These calculated values have been blurred a little, so none is exact

[approximate r2SCAN] LaAlO3, S_O bound to a nearest-neighbour O vacancy [+2], rhombohedral: kinetic barrier to long-range diffusion (in all three dimensions) = 0.67 eV
[approximate r2SCAN] HfO2, -4 state of the Zr_Hf-V_Hf pair, monoclinic: kinetic barrier to long-range diffusion (along [0 0 1]) = 3.26 eV
[approximate r2SCAN] rock-salt MgO, Al interstitial with charge +3: migration barrier (in all three dimensions) = 1.46 eV
[approximate HSE06] bulk hexagonal BN, +2 state of Zn(i): migration barrier (within the (0 0 1) plane) = 0.59 eV
[approximate HSE06] rutile GeO2, +3 state of interstitial Mn, unpaired electrons: 4: hopping barrier for long-range diffusion (along [0 0 1]) = 0.87 eV
[approximate r2SCAN] LiTaO3, interstitial Ag atom, q = +2, rhombohedral, unpaired electrons: 1: rate-limiting migration barrier (within the (0 0 1) plane) = 1.62 eV
[approximate HSE06] Sc2O3, interstitial Zr atom in charge state +4, bixbyite: migration barrier (in all three dimensions) = 3.31 eV
[approximate r2SCAN] MoS2 (space group P63/mmc), C on interstitial sites in charge state 0, bulk 2H: rate-limiting migration barrier (within the (0 0 1) plane) = 2.18 eV